Surrogate-model predictions

At the ML-predicted DFT-r2SCAN level, Ti migration by the vacancy mechanism in MgO (Fm-3m) (rock-salt, on Mg's site, paired with a vacancy of Mg, charge -2) shows a migration barrier of 2.48 eV.
According to estimated DFT-r2SCAN, Cl hopping between interstitial positions in hexagonal lanthana (q = +1) has a migration barrier of 1.21 eV.
According to surrogate DFT-r2SCAN, Mn migration by the interstitial mechanism in ZnSe (F-43m) (zinc-blende, charge +2) has a migration barrier of 0.58 eV.
According to ML-DFT-r2SCAN, Se migration by the vacancy mechanism in In2O3 (Ia-3) (bixbyite, on O's site, paired with a vacancy of O, charge 0) has a migration barrier of 2.84 eV.
According to surrogate DFT-r2SCAN, Bi hopping between interstitial positions in cuprite copper(I) oxide (q = +1) has a migration barrier of 0.53 eV.
At the surrogate DFT-r2SCAN level, Al hopping between interstitial positions in polar orthorhombic hafnia (q = -1) shows a migration barrier of 1.57 eV.
According to ML-estimated DFT-r2SCAN, Br hopping between interstitial positions in diamond-cubic carbon (q = +3) has a migration barrier of 5.1 eV.
At the estimated DFT-r2SCAN level, H hopping between interstitial positions in rutile tin dioxide (q = -1) shows a migration barrier of 0.76 eV.
According to ML-predicted DFT-r2SCAN, diffusion of Al-site Na via Al vacancies in θ-aluminum oxide (q = -5) has a migration barrier of 2.69 eV.
At the estimated DFT-r2SCAN level, W hopping between interstitial positions in wurtzite gallium nitride (q = 0) shows a migration barrier of 2.19 eV.
At the surrogate DFT-r2SCAN level, Cl migration by the vacancy mechanism in BN (P63/mmc) (hexagonal, on N's site, paired with a vacancy of N, charge -1) shows a migration barrier of 5.58 eV.
At the ML-estimated DFT-r2SCAN level, diffusion of Y-site Fe via Y vacancies in rhombohedral yttrium oxyfluoride (q = +2) shows a migration barrier of 3.33 eV.
According to ML-predicted DFT-HSE06, Br hopping between interstitial positions in rutile titanium dioxide (q = +3) has a migration barrier of 1.21 eV.